Crystal	Space group	Method	Resistivity ρ at 300 K [μΩ·cm]
Zr2CoSn2	I4/mcm	ML-r2SCAN	81
cubic In$_3$Zr	Pm$\bar{3}$m	ML-r2SCAN	18.6
hexagonal Rh$_5$Cs	P6/mmm	ML-PBEsol + spin-orbit coupling	32.7
hexagonal CuLiSb	P6$_3$mc	ML-r2SCAN	18.1
cubic BiPdS	P2$_1$3	ML-r2SCAN	54
orthorhombic RuSr	Pnma	ML-PBEsol + spin-orbit coupling	58
orthorhombic LaGe$_3$	Cmcm	ML-PBEsol	44.3
rhombohedral B$_{13}$Al$_2$	R$\bar{3}$m	ML-r2SCAN	28.5
orthorhombic Y$_3$As$_2$S	Immm	ML-r2SCAN	17.1
hexagonal Co$_3$YB$_2$	P6/mmm	ML-r2SCAN	18.0
tetragonal ZnNi$_3$	I4/mmm	ML-r2SCAN	5.9
HfTiRh6	P4/mmm	ML-r2SCAN	13.3